Predictions of a model fitted to DFT for materials that may not exist (not simulated directly)

Crystal, Space group, Method, ħω_p [eV]
Sc2As2Ge3, Cmcm, ML-r2SCAN meta-GGA, 3.6
Al2Ir2Mg, R3, ML-r2SCAN meta-GGA, 1.3
Ir7Mg4Sb6, Im-3m, ML-r2SCAN meta-GGA, 2.4
Ti2ZrO3, Cm, ML-r²SCAN+U, 1.3
ScLa2Sb, P4/mmm, ML-r2SCAN meta-GGA, 3.3
RuPd4Ir4, I4/mmm, ML-r2SCAN meta-GGA, 5.7
TbY14Co22Si7Sn2, P4mm, ML-r2SCAN meta-GGA, 2.1
Ca2La3YBi4As4H, P2/m, ML-r²SCAN+rVV10, 3.4